## Zr2OS3 (P-6m2), at 300 K
ML-r²SCAN+rVV10 results
lattice thermal conductivity without isotope scattering: 13.1 W/(m K)

## BaSr3O4 (P63/mmc), at 300 K
ML-r²SCAN+rVV10 results
lattice thermal conductivity without isotope scattering: 5.0 W/(m K)

## Li2CaSi (F-43m, no. 216), temperature: 300
ML-r2SCAN meta-GGA results
isotope-pure κ_ph at room temperature, averaged over directions (BTE, r2SCAN): 3.4 W/(m K)

## BiNbO4 (C2)
ML-r2SCAN meta-GGA results
isotope-pure κ_ph at room temperature, averaged over directions (BTE, r2SCAN): 1.70 W/(m K)

## Fr2Na6Ce3ThAs8 (P6_3/m, no. 176)
ML-r2SCAN meta-GGA results
isotope-pure κ_ph at room temperature, averaged over directions (BTE, r2SCAN): 1.48 W/(m K)

## Zn2SbI (I-42d), temperature: 300
ML-r²SCAN+rVV10 results
isotope-pure κ_ph at room temperature, averaged over directions (BTE, r2SCAN): 0.89 W/(m K)

## Cs6SnO5 (I4mm), at 300 K
ML-r2SCAN meta-GGA results
lattice thermal conductivity without isotope scattering: 0.58 W/(m K)

## SrTlSiO3N (Pca2_1, no. 29)
ML-r2SCAN meta-GGA results
isotope-pure κ_ph at room temperature, averaged over directions (BTE, r2SCAN): 1.50 W/(m K)

## GaAl3Sb4 (P-43m), temperature: 300
ML-r²SCAN+rVV10 results
isotope-pure κ_ph at room temperature, averaged over directions (BTE, r2SCAN): 43 W/(m K)

## Cd2Th2SbP3 (C2), at 300 K
ML-r²SCAN+rVV10 results
lattice thermal conductivity without isotope scattering: 2.94 W/(m K)

## monoclinic double perovskite Sr2CaMoO6
ML-r2SCAN meta-GGA results
isotope-pure κ_ph at room temperature, averaged over directions (BTE, r2SCAN): 2.45 W/(m K)

## Ca6SiBi2 (P2_1/c, no. 14), temperature: 300
ML-r2SCAN meta-GGA results
isotope-pure κ_ph at room temperature, averaged over directions (BTE, r2SCAN): 0.88 W/(m K)